Estimates, from a fitted model

# ML-estimated enthalpy of formation [eV/atom]; ML-estimated highest phonon frequency ω_max [cm⁻¹]
MgAu$_{2}$: -0.43 212
EuBr3 (P63/m): -2.0 180
CdNiBr$_{4}$: -0.9 245
YNd6ClIr6O22: -2.4 693
Mn3N1.755O0.195: -0.51 643
ZnAs$_{2}$Mo: -0.34 319
MnMoH$_{6}$O$_{7}$: -1.4 2804
orthorhombic Ba$_{2}$CuO$_{3}$ (Immm): -2.3 496
LuMg3: -0.08 243
AuNO$_{3}$: -0.09 1473
FeNi$_{8}$: -0.08 299
KSnBr4: -1.2 215
K$_{2}$NaFeCl$_{6}$: -1.8 306
ScAu3: -0.63 200
GdAl3 (Pm-3m): -0.44 307
SBr$_{2}$: -0.16 404
EuS$_{2}$: -1.8 336
tetragonal SeS$_{2}$ (P4$_{2}$/mbc): 0.01 435
CsFe$_{2}$ICl$_{4}$: -1.3 323
CaMgF4: -4.1 503
ErCoSe$_{3}$: -1.2 240
RbNd0.75Dy0.25Se2: -2.0 180
cubic Ca$_{3}$Ga$_{2}$O$_{6}$ (Pa-3): -2.8 747
Cs3K3Ca3Sb2Cl18: -2.0 315